{"compound": "ZnGaAu2", "space_group": "Pmma", "method": "ML-r2SCAN", "intensity reflection coefficient at 633 nm [%]": 73}
{"compound": "Y4Zr3O12", "space_group": "P-1", "method": "ML-r²SCAN shifted to the HSE06 gap", "E_onset (direct absorption, α = 10/μm) [eV]": 6.4}
{"compound": "NaAs", "space_group": "P2_1/c, monoclinic", "system": "sodium interstitial (Na_i)", "method": "ML-r²SCAN with HSE06 band edges", "remark": "further charges may be stable", "(0/−1) CTL below the CBM [eV]": 0.0}
{"compound": "Tb4PtZn3", "space_group": "P4/mmm, tetragonal", "method": "ML-r2SCAN", "imaginary part of the interband dielectric function at 1.25 eV": 22}
{"compound": "WNi5Ga4", "space_group": "P4/mmm", "method": "ML-r2SCAN", "ω_p,max [eV]": 6.1}
{"compound": "BaSn18Pd3O7", "space_group": "I4mm, tetragonal", "method": "ML-r2SCAN", "phonon free energy F_ph(600 K) [meV per atom]": -181}
{"compound": "stannite CuZn2GaS4", "system": "copper-on-zinc antisite (Cu_Zn)", "method": "ML-HSE06", "remark": "further charges may be stable", "(0/−1) CTL below the CBM [eV]": 1.8}
{"compound": "Si15H12Ge2O3", "space_group": "P21", "method": "ML-r²SCAN+rVV10 shifted to the HSE06 gap", "Δn(λ → ∞)": 0.11}